This document contains no calculations or measurements, only machine-learned estimates of what each named method would give. Some random noise has been added.

At the ML-r2SCAN level, the energy of segregation (dopant at the optimal interface site minus dopant in the semiconductor) for the Sc_i defect in the interfacial region of Sc5Si3/SiGe(001) (remark: an idealized interface) is about -2.3 eV.
The short answer is that the ML-r2SCAN interfacial dopant segregation energy for a single Se atom replacing Ge in the interfacial region of Sn/Ge(001) (remark: an idealized interface) is -1.9 eV.
Density functional theory with ML-r2SCAN puts the best-site segregation energy (interface minus semiconductor interior) for the Re (hcp)/Ge(001) heterointerface hosting substitutional Sn on the Ge site (remark: an idealized interface) at -0.47 eV.
Here the interface segregation energy for one Ta atom in an interstitial position at the Al/Si(110) interface (remark: an idealized interface) is given by ML-r2SCAN as about -2.7 eV.
Result for interstitial Mn placed at the TiSi-on-Ge(111) interface (remark: an idealized interface), ML-r2SCAN level, interfacial segregation energy: -2.5 eV.
The ML-r2SCAN number for the interface segregation energy (lowest-energy interface site minus semiconductor bulk site) of a single Ta interstitial at the PdCoO2 (delafossite)/Si(111) interface (remark: an idealized interface) is -2.2 eV.
Using ML-r2SCAN, we find that the interfacial segregation energy (energy at the preferred interface site, taking the semiconductor interior as zero) for an interface between Hf5Ge3 and Si(111) containing substitutional Te (remark: an idealized interface) is -1.7 eV.
Checked the ML-r2SCAN segregation energy (minimum dopant energy over interface sites minus its energy within the semiconductor) for Sn at a site normally held by Ge at the plane of contact between Gd3Si5 and Ge(110) (remark: an idealized interface) and got -0.08 eV.
Our ML-r2SCAN estimate of the segregation energy (dopant energy at the best interface site minus that inside the semiconductor) for substitutional Mg on the Si site at the Si(111) face beneath a layer of Ru (remark: an idealized interface) is about -3.15 eV.
Next is an interstitial Hf atom at an interface site in the ScPt3 (relaxed from COD 1523300)/Si(001) stack (remark: an idealized interface), where ML-r2SCAN puts the segregation energy (negative when the best interface site is more stable than a site inside the semiconductor) at -3.11 eV.
The ML-r2SCAN value of the interfacial segregation energy (energy at the preferred interface site, taking the semiconductor interior as zero) for an interstitial Zr atom sitting between the amorphous Lu0.8Nb0.2O1.7 film and the Ge(001) surface (remark: an idealized interface; a learned potential made the glass) is -4.4 eV.
In ML-r2SCAN, the best-site segregation energy associated with Rh on Si(001) with the F interstitial at the interface (remark: an idealized interface) is -1.6 eV.
The ML-r2SCAN functional places the bulk-to-interface segregation energy for Bi occupying one Ge site at the junction of Mo and Ge(110) (remark: an idealized interface) at -1.47 eV.
Property: solute segregation energy (energy with the dopant at its preferred interface site less that with it in the semiconductor); system: the Zr_i defect at the interface of NbN on Ge(110) (remark: an idealized interface); ML-r2SCAN value: -4.3 eV.
